ML estimates (not first-principles results)

With ML-r²SCAN+rVV10, we obtain for C8H7F3O6BaS (space group P-1, No. 2) a conduction-band effective mass of 6 mₑ. Calculations on Co substituting for Mg (CoMg) in dolomite-type MgSn(BO3)2 with ML-DD-RSH-CAM (remark: further charges may be stable) yield a transition level ε(−/0) measured from the VBM of 6.6 eV. With ML-r²SCAN+rVV10 with HSE06 band edges, we obtain for the Pm-3m CuAu3 (110)/I4_1/amd HfSiO4 (100) interface (remark: this method failed a lab check) an n-type Schottky barrier of 3.0 eV. Calculations on ZnO (0001) covered by La4Rh3 with ML-r²SCAN yield a specific interfacial energy of -3.7 J/m². Calculations on Fe4Co8Pt3V (space group R-3m, No. 166) with ML-r²SCAN yield a G of 91 GPa. Calculations on Mn2PdO6 (space group C2/m, No. 12) with ML-HSE yield an estimated E_gap of 2.9 eV. With ML-r²SCAN+rVV10, we obtain for Pn-3m SiC2N4(100) on I41/a SrAu2O4(101) (remark: this method failed a lab check) a work of separation W_sep of 1.6 J/m². Calculations on the (100) surface of BaSnAlO (space group Pmma, No. 51) with ML-r²SCAN yield a workfunction of 3.1 eV. Calculations on Pd15In4Al (space group P4/mmm) with ML-r²SCAN yield a formation energy of -0.5 eV/atom. Calculations on Ni and Si on each other's sites in NiSi(BO3)2 (space group R-3) (charge: 0) with ML-r²SCAN yield a formation energy of a close antisite pair of 2.1 eV. Calculations on La4AsPSe2 (space group P2/m) with ML-r²SCAN+rVV10 yield a formation energy of -2.1 eV/atom. Calculations on the (100) surface of SrCu2Ge3O9 (space group P-1, No. 2) (from the bulk band edges) with ML-r²SCAN yield an ionization potential of 6.4 eV. Calculations on YScPt2Al2 (space group Pm, No. 6) with ML-r²SCAN yield a formation energy of -1.2 eV/atom. With ML-r²SCAN, we obtain for amorphous Te0.6Ti0.23Se0.17 (remark: a learned potential made the glass) a total dielectric constant (electronic + ionic) of 27. Calculations on AlN (10-10) covered by NbCrN with ML-r²SCAN yield a specific interfacial energy of 1.2 J/m². Calculations on an amorphous SiO2/HfO2 stack with an oxide layer whose cations are 50% aluminum and 50% radium with ML-r²SCAN (remark: a learned potential made the glass; this method failed a lab check; the HfO2 is largely crystalline) yield a change in threshold voltage of -0.61 V. With ML-HSE, we obtain for Ca3In2S6 (space group Pmc2_1, No. 26) a formation energy of -1.5 eV/atom. Calculations on RbBaVS4 (space group P2_1/m, No. 11) (temperature: 300 K) with ML-r²SCAN+rVV10 yield a lattice thermal conductivity κ_pure of isotopically pure material of 0.5 W m⁻¹ K⁻¹. With ML-r²SCAN, we obtain for the largely disordered LuPt/Al2O3 interface (remark: a learned potential made the glass) an ideal work of separation with unrelaxed surfaces of 3.5 J/m². With ML-r²SCAN with HSE06 band edges, we obtain for a H interstitial (H_i) in Ca2SiO4 (space group Pnma, No. 62) (optimal growth conditions for forming the defect) (remark: further charges may be stable) a formation energy ΔE_f with the Fermi level at the center of the bandgap of 1.1 eV. Calculations on Ca2Sc2Pa2Al11Pt (space group I4mm) with ML-r²SCAN yield an estimated E_gap of 0.0 eV. With ML-r²SCAN, we obtain for Li6MoO6 (space group R-3, No. 148) a formation energy of -2.2 eV/atom. With ML-DD-RSH-CAM, we obtain for Cl substituting for S (ClS) in Ra3Ga4S9 (space group I4/m, No. 87) (remark: further charges may be stable) a transition level ε(−/0) measured from the VBM of 3.3 eV. With ML-r²SCAN+rVV10, we obtain for amorphous silicon bismuth calcium oxynitride (Si0.65Bi0.24Ca0.11O0.322N0.965) (remark: a learned potential made the glass) an E-modulus of 129 GPa.